Estimates, from a fitted model

For each compound: ML-estimated formation enthalpy per atom [eV/atom]; ML-estimated thermal conductivity [W/(m K)]; ML-estimated Debye temperature θ_D [K]; ML-estimated bulk modulus [GPa]
Li₂MgBr₄ is -1.84 1.01 230 25
Li3Bi2 (R-3m) is -0.49 11.2 180 30
GdIO is -2.96 2.73 200 38
BiP₂ is -0.05 3.55 220 45
CeCdFe4 is -0.07 9.3 280 110
YbRh₅ is -0.27 35.9 330 190
SrAs₂O₆ is -2.05 7.3 490 110
Cl₆Cs₂EuRb is -2.38 0.92 140 16